Surrogate-model predictions

[ML-predicted HSE06] rutile SnO2 (P42/mnm), C substituting for O paired with Fe substituting for Sn: binding energy (positive if they attract) (C_O(+2) + Fe_Sn(0) → C_O–Fe_Sn(+2)) = 1.01 eV
[estimated HSE06] CuAu-I ordered InGaAs2 (P-4m2), Sr on Ga's site next to interstitial O, an ordered alloy: binding energy (positive if they attract) (Sr_Ga(-1) + O_i(0) → Sr_Ga–O_i(-1)) = 0.24 eV
[ML-estimated HSE06] rutile TiO2, S_O-Si_Ti pair (remark: shallow levels aren't counted): energy of the +8/+6 transition below the conduction band bottom = 2.78 eV
[ML-predicted HSE06] ZnO (P63mc), migration of interstitial Co, wurtzite, charge +1: activation energy for migration = 0.77 eV
[estimated HSE06] 4H-silicon carbide (P6_3mc), complex of a Bi atom occupying a Si lattice site and a vanadium atom occupying a Si lattice site (remark: shallow levels aren't counted): (-2/0) transition level above the valence band = 2.76 eV
[ML-HSE06] rock-salt MgO, complex of the Te-on-O substitution and F on the O sublattice at nearest-neighbour separation: binding energy associated with F_O(+1) + Te_O(+1) → F_O–Te_O(+2) = -0.04 eV
[ML-estimated r2SCAN] ZrN, vacancy-mediated Nb_N (V_N partner), rock-salt: migration barrier = 3.86 eV
[estimated HSE06] zinc-blende BAs, vacant As site and the Sn_B substitutional defect on neighbouring sites: neutral complex dissociation energy = 3.6 eV
[estimated HSE06] wurtzite GaN, complex of Mo at a Ga site and an extra, interstitial O atom: association energy for Mo_Ga(+2) + O_i(0) → Mo_Ga–O_i(+2) = 0.43 eV
[estimated HSE06] HfO2 (Pca21), P on Hf's site next to W on Hf's site (remark: shallow levels aren't counted): transition level above valence band (-4/-5) = 5.42 eV
[surrogate HSE06] GaAs (F-43m), C migration by the interstitial mechanism, zinc-blende, charge +2: migration enthalpy = 1.13 eV
[ML-r2SCAN] monoclinic ZrO2, Mo atom at an interstitial site [+6]: migration barrier = 2.21 eV
[estimated HSE06] cubic In2O3, Mn at an In site paired with a Sn atom occupying an In site: binding energy (positive if they attract) (Mn_In(+2) + Sn_In(+1) → Mn_In–Sn_In(+3)) = -0.62 eV
[ML-HSE06] alpha-Al2O3, single Mo atom replacing Al immediately neighbouring Y at a site normally held by Al: neutral-state association energy = 0.19 eV
[ML-estimated HSE06] HfZrO4 (Pc), first-neighbour pair formed by the Ca_Zr substitutional defect and Ba substituting for Zr, an ordered alloy: energy gain upon Ba_Zr(-2) + Ca_Zr(-2) → Ba_Zr–Ca_Zr(-4) = -0.43 eV
[ML-predicted HSE06] alpha-SnO (P4/nmm), Ta atom occupying a Sn site beside C on the O site: energy lowering upon pairing, C_O(0) + Ta_Sn(+1) + h⁺ → C_O–Ta_Sn(+2) = 0.29 eV